Predictions of a model fitted to DFT for possibly hypothetical materials (not first-principles results).

Calculations on the (110) surface of GdTmGaPdAu [P4/mbm] with ML-DFT (r2SCAN) yield a workfunction of 3.68 eV. Calculations on glassy Zr16.8Bi14.3Ti4.6O64.3 with ML-r²SCAN+rVV10 (remark: a learned potential made the glass) yield a density of 6.70 g/cm³. With ML-DFT (r2SCAN), we obtain for Y6C3Te2 [C2/m, no. 12] a plasma frequency ω_p of 1.99 eV. Calculations on Ta2BSe [P63/mmc] with ML-DFT-PBEsol yield a ΔH_f of -0.72 eV/atom.